These calculated values have been blurred a little, so none is exact.

For a system consisting of WSTe/MoTeS bilayer (remark: unreliable, as it has next to no gap; this method failed a lab check: barrier for holes), the approximate r²SCAN+rVV10 with HSE06 band edges VBO (MoTeS − WSTe) is about -0.97 eV.
The VBO (PdS2 − PtTeSe) for PtTeSe/PdS2 bilayer (remark: this method failed a lab check: barrier for holes), according to approximate r²SCAN+rVV10 with HSE06 band edges, is about -1.14 eV.
Note on PtTe2/Mo0.75W0.25S2 bilayer (remark: this method failed a lab check: barrier for holes): VBO (Mo0.75W0.25S2 − PtTe2) with approximate r²SCAN+rVV10 with HSE06 band edges is -1.81 eV.
The short answer is that the approximate r²SCAN+rVV10 with HSE06 band edges VBO (MoS2 − PtSSe) for PtSSe/MoS2 bilayer (remark: this method failed a lab check: barrier for holes) is about 0.04 eV.
Q: What is the approximate r²SCAN+rVV10 with HSE06 band edges VBO (Mo0.25W0.75Te2 − MoSSe) for MoSSe/Mo0.25W0.75Te2 bilayer (remark: this method failed a lab check: barrier for holes)? A: about 0.5 eV.
